Rough figures, taken from calculations and perturbed at random

Crystal & Symmetry & Case & Functional & Remark & Result \\
\hline
rock-salt MgO & - & vacant O site in the first coordination shell of N on the O sublattice & approximate HSE06 & - & fixed-charge binding energy for N_O(-1) + v_O(+2) → N_O–v_O(+1) 1.01 eV \\
α-quartz SiO2 & - & 1NN complex of one H atom in an interstitial position with substitutional C on the O site & approximate HSE06 & - & defect-pair binding energy for C_O(-1) + H_i(+1) → C_O–H_i(0) 4.54 eV \\
zinc-blende GaAs & - & first-neighbour pair formed by N substituting for As and Se occupying one As site & approximate HSE06 & - & pair binding energy (N_As(0) + Se_As(+1) → N_As–Se_As(+1)) 0.06 eV \\
4H-SiC & - & Sc at a site normally held by Si next to substitutional Mg on the Si site & approximate HSE06 & - & binding energy (positive if they attract) (Mg_Si(0) + Sc_Si(-1) → Mg_Si–Sc_Si(-1)) -0.31 eV \\
diamond cubic Si & Fd-3m & Zn substituting for Si paired with an extra, interstitial O atom & approximate HSE06 & - & binding energy for E_F pinned at mid-gap 0.62 eV \\
HfZrO4 & Pc & substitutional W on the Hf sublattice next to interstitial H, an ordered alloy & approximate HSE06 & some electrons of W_Hf–H_i(-5) may be the host's own; W_Hf–H_i(-5) may not be converged; the host may rearrange around W_Hf–H_i(-5); some electrons of W_Hf(-6) may be the host's own; W_Hf(-6) may not be converged; the host may rearrange around W_Hf(-6) & binding energy with the Fermi level at the conduction band's bottom 0.25 eV \\
anatase TiO2 & I41/amd & nearest-neighbour configuration of substitutional N on the O site and a single F atom replacing O & approximate HSE06 & - & binding energy (positive if they attract) (between neutral defects) 1.91 eV \\
wurtzite AlN & - & Sc_Al-V_Al complex & approximate HSE06 & Sc_Al–v_Al can rearrange into a lower defect; v_Al can rearrange into a lower defect & fixed-charge binding energy (q = 0) 0.05 eV \\